Estimates, from a fitted model

compound | ML-estimated atomic volume Ω [Å³]
BaMoSeS5F2 23
Hf6Co23 12.9
BaH2NCl 17.4
AlCoRu6 13.5
Li2GaPd 13.9
K4MgBi2 43
Cd0.94Ba0.06Zr0.45Si0.55O3 12.6
C5CdH5N4O3 10.9
PrInSe3 26
RbC8Br3N6 19.8
NaC5O5N4H4F 10.5
HgH3C4N2Cl2 14.1
Cs2V2As3O12 16.1
GaO4RhZn 10.8
TaTlK2S4 29
Nb4GeNi 16.2